Estimated by a model fitted to DFT

| Crystal | Case | Method | Energy lowering upon pairing, Ba_Hf(-2) + O_i(0) → Ba_Hf–O_i(-2) [eV] |
|---|---|---|---|
| monoclinic HfO2 | barium at a hafnium site paired with an oxygen interstitial | surrogate HSE06 | 0.97 |